formula, symmetry, theory, "ideal solar cell efficiency η (thickness L = 0.5 μm, direct absorption) [%]"
Ca1 Po4 Sr1 Th1, P2/m, ML-r2SCAN shifted to the HSE06 gap, 16.4
Al1 K1 O4 Pt1, Imma, ML-r2SCAN shifted to the HSE06 gap, 0.1